Estimates, from a fitted model

# ML-estimated band gap E_g [eV]
AgHg2AlTe4 is 0.70
K6MgO4 is 3.2
NdAsSe0.8O3.2 is 3.2
MgAl0.12Ga1.88Se4 is 3.0
Bi0.82Sb0.18SeI is 1.3
Sr0.31Pb0.69S is 1.7
ScGa0.9In0.1Te3 is 0.69
GaAgSeO is 1.9
Cs2Sn3Sb1.06Ga0.94S10 is 2.5
TbV2SbO8 is 1.9
LiYGa4Se8 is 2.5
Gd2Ge2Se7 is 1.6
Cs5Ag2As3Se9 is 1.7
BaBiInSe4 is 1.4
K3SbO4 is 3.7
Rb2Al2Bi2O7 is 3.8
Na0.16Li1.84P2PdO7 is 2.6
CsSrTaS4 is 2.9
cubic Cd0.4Cu0.6I (F-43m) is 2.8
AgFe0.19Ga0.81O2 is 2.5
Al2B(PO4)3 is 8.3
Pr2Mg5.7Ti4Mn0.3O17 (P63/mmc) is 2.8
Cu0.5GePb1.7325Ba0.0175Se4 is 1.1
Er2SSe2 is 2.3
Sm0.1In0.9Fe3B4O12 (R32) is 2.6
Cu0.95Ag0.05AlTe2 is 2.2
AlFe(BiO3)2 is 2.4
KEuGeSe4 is 1.4
Bi2Te2.88O0.12 (R-3m) is 0.20
Ba2Se3 is 1.8
BaGa2Si0.5Ge0.5S6 is 3.5
Al0.88Ga0.12P is 2.5